LiZrScO4 [I-4, No. 82]
functional: ML-r²SCAN
max. e31,f (clamped film): 0.53 C m⁻²

Zn2Si2As3P [C2, No. 5]
functional: ML-r²SCAN+rVV10 and r²SCAN
max. e31,f (clamped film): 0.139 C m⁻²

Ba3TiO5 [P-43m]
functional: ML-r²SCAN
max. e31,f (clamped film): 1.04 C m⁻²

TaMnFeGe [F-43m, No. 216]
functional: ML-r²SCAN
max. e31,f (clamped film): 0.217 C m⁻²

In3LaN4 [Cm, No. 8]
functional: ML-r²SCAN
max. e31,f (clamped film): 1.21 C m⁻²

PbPr2Ge2S8 [Cc, No. 9]
functional: ML-r²SCAN
max. e31,f (clamped film): 0.81 C m⁻²

ErNiSb [F-43m, No. 216]
functional: ML-r²SCAN
max. e31,f (clamped film): 0.41 C m⁻²

Mg4P6Li12Se [I-43m, No. 217]
functional: ML-r²SCAN
max. e31,f (clamped film): 0.125 C m⁻²

Tl2Te2S [Imm2, No. 44]
functional: ML-r²SCAN+rVV10 and r²SCAN
max. e31,f (clamped film): 0.83 C m⁻²

CdIn4P4Te [R3m, No. 160]
functional: ML-r²SCAN+rVV10 and r²SCAN
max. e31,f (clamped film): 0.082 C m⁻²

Ag2SnO2S [C2221]
functional: ML-r²SCAN+rVV10 and r²SCAN
max. e31,f (clamped film): 0.253 C m⁻²

GeAs2Se6 [R3]
functional: ML-r²SCAN+rVV10 and r²SCAN
max. e31,f (clamped film): 0.229 C m⁻²

BaP [P-62m]
functional: ML-r²SCAN+rVV10 and r²SCAN
max. e31,f (clamped film): 0.137 C m⁻²

CaSrMgWO6 [F-43m, No. 216]
functional: ML-r²SCAN
max. e31,f (clamped film): 0.68 C m⁻²

Si2TeS3 [Cc, No. 9]
functional: ML-r²SCAN
max. e31,f (clamped film): 0.120 C m⁻²

RbSb [P212121, No. 19]
functional: ML-r²SCAN+rVV10 and r²SCAN
max. e31,f (clamped film): 0.139 C m⁻²